# ML estimates for known or invented materials (not calculations)

When NaDyS2 [C2] is calculated with ML-r²SCAN+rVV10, the ω_LO,max at Γ is 319 cm⁻¹. When Y3Ni2Ir2Si4 [Cmme] is calculated with ML-r²SCAN, the smallest eigenvalue of the unscreened plasma frequency tensor is 2.6 eV.